# ML estimates for possibly hypothetical materials (not first-principles results)

At the ML-r2SCAN level, Cr2FeCoRh2Al2 (P-4m2) shows a plasma frequency of 2.21 eV.
According to ML-r2SCAN, CrMn4Ru (C2) has a plasma frequency of 1.87 eV.
At the ML-r2SCAN level, Fe3Ga2Ge (P6/mmm) shows a plasma frequency of 2.83 eV.
At the ML-r2SCAN level, MnNi2Rh (I-4m2) shows a plasma frequency of 3.63 eV.